Properties predicted by machine learning for real and hypothetical materials.

At the ML-r²SCAN level, Th₂FeB₁₀ [Pbam] shows a longitudinal speed of sound of 7.54 km s⁻¹.